A fitted model's guesses for possibly hypothetical materials (not first-principles results).

We ran ML-r2SCAN on Ge$_4$Mn$_7$ (P-6m2) and found that its bulk resistivity × electron mean free path is 20.6 ×10⁻¹⁶ Ω m².